ML estimates.

Crystal, Symmetry, Functional, "ε″ (interband, 0.75 eV)"
tetragonal Sc-Ni-Cu compound ScNi2Cu, No. 139, ML-DFT (r2SCAN), 21.4